Calculated results with some random noise added

crystal  case  method  remark  result
baddeleyite-type HfO2  complex of substitutional N on the O site and the Ca-on-Hf substitution at nearest-neighbour separation  approximate HSE06  -  fixed-charge binding energy for Ca_Hf(-2) + N_O(+2) → Ca_Hf–N_O(0) 1.67 eV
wurtzite AlN  substitutional Li on the Al site directly beside Ca at a site normally held by Al  approximate HSE06  the host may rearrange around Ca_Al–Li_Al(+2)  charge-conserving binding energy for Ca_Al(+1) + Li_Al(+1) → Ca_Al–Li_Al(+2) 1.01 eV